Surrogate-model predictions for real and hypothetical materials (not first-principles results):

Task: estimate the ML-r2SCAN+rVV10 with HSE06 band edges result for monolayer Sb2Te3 contacted by As(0001) (remark: this method failed a lab check).
Answer: n-type barrier height -0.11 eV

Task: estimate the ML-r²SCAN result for Ti(AsO4)F (space group C2/c).
Answer: εs 20.3

Q: What does ML-r2SCAN+rVV10 with HSE06 band edges give for rhombohedral NaInS2(10-14) with a monoclinic Sb2AsS2(20-1) overlayer?
A: The valence band lineup (Sb2AsS2 measured from NaInS2) is 1.70 eV.

Task: estimate the ML-r2SCAN with HSE06 band edges result for a K vacancy in KBeAsO4 (space group Pna21, No. 33) (remark: further charges may be stable).
Answer: trap level Et − Ev (0/-1) 1.55 eV

Q: What does ML-HSE give for Nb3V5O20 (space group P4, No. 75)?
A: The predicted electronic band gap is 2.78 eV.

Q: What does ML-r2SCAN+rVV10 with HSE06 band edges give for a Mn vacancy in RbNaCoMnSe3 (space group Cm, No. 8) (remark: further charges may be stable)?
A: The trap level Et − Ev (0/-1) is 0.96 eV.

Q: What does ML-r²SCAN give for Mo3Sb6As (space group I4/mmm, No. 139)?
A: The predicted electronic band gap is 0.00 eV.

Q: What does ML-r²SCAN give for Sr2Ca3NbN5 (space group P-3) (at 300 K)?
A: The monoisotopic lattice thermal conductivity is 3.3 W m⁻¹ K⁻¹.

Q: What does ML-r²SCAN give for KAlH3OF5 (space group Pa-3, No. 205)?
A: The εs is 5.57.

Task: estimate the ML model of a dielectric-dependent hybrid + spin-orbit coupling result for the β-Ga2O3/β-AlxIn1−xGaO3 (x = 0.5) interface on a (001) β-AlIn0.25Ga0.75O3 substrate (remark: this method failed a lab check).
Answer: conduction band lineup (β-Al0.5In0.5GaO3 measured from β-Ga2O3) -0.06 eV

Q: What does ML-r2SCAN+rVV10 give for Ni2HgSnTe3S (space group P-3m1, No. 164)?
A: The modulus of rigidity (G) is 18.1 GPa.

Task: estimate the ML-r²SCAN result for NaTlP2O3F4 (space group P-1, No. 2).
Answer: εs 6.9

Task: estimate the ML-r2SCAN+rVV10 result for KBa3Te4 (space group Cmmm, No. 65).
Answer: predicted electronic band gap 0.00 eV

Task: estimate the ML model of a dielectric-dependent hybrid + spin-orbit coupling result for the KNbxSb1−xO3 (x = 0.5)/NaNbO3 interface on a (001) KNbO3 substrate (remark: this method failed a lab check).
Answer: conduction band lineup (NaNbO3 measured from KNb0.5Sb0.5O3) -0.90 eV

Q: What does ML-r2SCAN+rVV10 give for the (011) surface of LaGaTe2 (space group P21/m, No. 11)?
A: The ionization potential is 4.68 eV.

Q: What does ML-r2SCAN+rVV10 with HSE06 band edges give for Fm-3m Ag(111) on I4/mmm KAgO(101) (remark: this method failed a lab check)?
A: The n-type barrier height is 0.99 eV.

Q: What does ML-r²SCAN give for Ba4Y4Am3Si5O26 (space group P-1, No. 2)?
A: The enthalpy of formation is -3.34 eV atom⁻¹.

Task: estimate the ML-r2SCANh result for CaZn3Ti4O12 (space group R3, No. 146).
Answer: high-frequency dielectric constant ε∞ 5.15

Task: estimate the ML-r²SCAN result for the (021) surface of W2FePd (space group Cmme, No. 67).
Answer: hydrogen adsorption energy calculated with the r²SCAN functional -0.82 eV

Task: estimate the ML-r2SCAN, from the Fermi surface result for Cu5Ga3 (space group C2/c, No. 15).
Answer: mean intraband plasma frequency 7.13 eV

Q: What does ML-r2SCAN+rVV10 give for dineodymium trisulfide (Nd2S3) (space group Pnma, No. 62) (remark: without LO-TO splitting)?
A: The top zone-centre optical mode is 329 cm-1.

Task: estimate the ML-r2SCAN+rVV10 with HSE06 band edges result for Ru on Mg's site in MgHgCd2S4 (space group I-42m) (in the growth that favours it most) (remark: further charges may be stable).
Answer: formation energy (EF = Eg/2) 1.64 eV

Task: estimate the ML-r²SCAN result for CrNi7 (space group Fm-3m).
Answer: electron-phonon resistivity at 300 K 10.4 μΩ-cm

Task: estimate the ML-r²SCAN result for amorphous SiO2/HfO2 with an oxide layer of 50% Ca and 50% La (remark: a learned potential made the glass; this method failed a lab check; the HfO2 is largely crystalline).
Answer: ΔVT -0.789 V

Q: What does ML-r2SCAN+rVV10 give for GeAs4Se8 (space group F-43m, No. 216)?
A: The predicted electronic band gap is 0.50 eV.

Q: What does ML-r²SCAN give for amorphous SiO2/HfO2 with an oxide layer of 75% Ba and 25% Sn (remark: a learned potential made the glass; this method failed a lab check; the HfO2 is largely crystalline)?
A: The ΔVT is -1.099 V.

Q: What does ML-RPBE give for the (131) surface of Ge2SiS6 (space group Fdd2, No. 43)?
A: The E_ads(H) from RPBE is 0.11 eV.

Q: What does ML-r2SCAN+D3 give for amorphous Si19Sb8Se58Te15 (remark: a learned potential made the glass)?
A: The energy of formation (E_form) is -0.24 eV atom⁻¹.

Task: estimate the ML-r²SCAN result for amorphous SiO2 covered by W3Au (remark: a learned potential made the glass).
Answer: work of separation W_sep without relaxation 0.72 J m-2

Q: What does ML-r2SCAN+rVV10 with HSE06 band edges give for substitutional Tb on the Cd site in Ca2BeCdO4 (space group C222, No. 21) (in the growth regime where the defect forms most readily) (remark: further charges may be stable)?
A: The formation energy (EF = Eg/2) is -0.06 eV.

Task: estimate the ML-r2SCAN+rVV10 with HSE06 band edges result for tetragonal TaMoN(001) on a monoclinic TlAsS2(001) substrate (remark: this method failed a lab check).
Answer: n-type barrier height 0.55 eV

Q: What does ML-r²SCAN give for the (0001) surface of PrHgPO (space group R-3m, No. 166) (remark: 4f levels left out)?
A: The ionization potential is 4.62 eV.